These calculated values have been blurred a little, so none is exact

crystal & space group & case & functional & remark & result \\
\hline
HfO2 & P21/c & migration of interstitial As, monoclinic, charge -1 & approximate r2SCAN & - & activation energy for migration (within the (1 0 0) plane) 1.75 eV \\
monoclinic ZrO2 & - & one Sr atom in place of a host Zr atom immediately neighbouring the Sr-on-Zr substitution & approximate HSE06 & the host may rearrange around Sr_Zr–Sr_Zr(-2) & transition level above valence band (-2/-4) 2.2 eV \\
bixbyite In2O3 & - & Ge on In's site next to N on O's site & approximate HSE06 & - & binding energy (positive if they attract) (Ge_In(+1) + N_O(+2) → Ge_In–N_O(+3)) 0.44 eV \\
zinc-blende GaAs & - & Cu on Ga's site next to Si on As's site & approximate HSE06 & Cu_Ga–Si_As can rearrange into a lower defect & binding energy (positive if they attract) (Cu_Ga(-2) + Si_As(-1) → Cu_Ga–Si_As(-3)) -0.43 eV \\